Machine-learning estimates for possibly hypothetical materials (not calculations)

When Mg(HF2)F4 [C2] is calculated with ML-r2SCAN+rVV10, the predicted spin-orbit-corrected direct band-gap energy is 2.21 eV.
When Ca4IrPt [C2/c] is calculated with ML-r2SCAN, the Poisson's ratio σ is 0.315.
We ran ML-r2SCAN on Ta2TiRu5Rh5 [P4mm] and found that its ε″ (interband, 0.5 eV) is 111.
We ran ML-r2SCAN on Mg3N [P-6m2] and found that its reflectivity at 550 nm is 59.9 %.
When the Lu2MgS4 (110) surface [Fd-3m] is calculated with ML-r2SCAN, the predicted E_gap at the surface is 1.59 eV.
We ran ML-r2SCAN shifted to the HSE06 gap on BaGdCuO2(BO3) [P4bm] and found that its ideal PCE at 0.5 μm absorber thickness (direct transitions only) is 0.8 %.
We ran ML-r2SCAN, against HSE06's band edges on Sb on S's site in Ag2Al2Se3S [C2] and found that its ionization energy of the deepest defect level, measured from the nearer band edge is 1.06 eV.
We ran ML-r2SCAN on NiPd(CN)6 [Fm-3m] and found that its vibrational zero-point energy is 109 meV atom⁻¹.
We ran ML-r2SCAN on Sc2HfTaN5 [P63/mmc] and found that its cohesive energy is 6.83 eV atom⁻¹.
We ran ML-r2SCAN on Sr4CdS5 [P3m1] (at 300 K) and found that its lattice contribution to the thermal conductivity with 100 nm grains is 2.32 W/mK.
When Zr4AlGe [I422] is calculated with ML-r2SCAN, the electronic density of states N(EF) with SO coupling is 0.74 per eV per atom.
We ran ML-r2SCAN+rVV10 on cubic rubidium chloride (100)/cubic potassium fluoride (100) and found that its minimum interfacial distance is 2.95 Å.